# Neural-network predictions for real and hypothetical materials (not calculations)

F-43m BAs(110) on Cmce Ba2PdF6(111) by ML-r2SCAN+rVV10 (remark: this method failed a lab check) => ideal work of separation (W_sep) 0.69 J/m²
Au(111)/CsH(100) junction, lattice match 3 by ML-r2SCAN+rVV10 (remark: this method failed a lab check) => ideal work of separation (W_sep) 0.69 J/m²
Amm2 BaTiO3(100) on Pnma Ru2Si(010), fit 2 by ML-r2SCAN+rVV10 (remark: this method failed a lab check) => ideal work of separation (W_sep) 1.73 J/m²
ZnSe(100)/MgO(100) junction by ML-r2SCAN+rVV10 (remark: this method failed a lab check) => ideal work of separation (W_sep) 0.64 J/m²
P63/mmc Mg(0001) on R-3m RbLuS2(0001) by ML-r2SCAN+rVV10 (remark: this method failed a lab check) => ideal work of separation (W_sep) 0.19 J/m²
Ti3InN(100)/Cu2ZnSnS4(100) junction by ML-r2SCAN+rVV10 (remark: this method failed a lab check) => ideal work of separation (W_sep) 2.58 J/m²
NbIr(100)/SnO2(100) junction by ML-r2SCAN+rVV10 (remark: this method failed a lab check) => ideal work of separation (W_sep) 3.75 J/m²
Pnma CaZrO3(100) on P-3m1 La2O3(0001) by ML-r2SCAN+rVV10 (remark: this method failed a lab check) => ideal work of separation (W_sep) 1.83 J/m²
NbB(001)/GeSb2Te4(0001) junction by ML-r2SCAN+rVV10 (remark: this method failed a lab check) => ideal work of separation (W_sep) 1.64 J/m²
TaB2(0001)/LiPd(10-10) junction by ML-r2SCAN+rVV10 (remark: this method failed a lab check) => ideal work of separation (W_sep) 4.45 J/m²
hexagonal La(0001)/Ca3GeO(110) junction by ML-r2SCAN+rVV10 (remark: this method failed a lab check) => ideal work of separation (W_sep) 1.32 J/m²
P3121 GeO2(10-11) on P-43m Cu3NbSe4(100) by ML-r2SCAN+rVV10 (remark: this method failed a lab check) => ideal work of separation (W_sep) 0.79 J/m²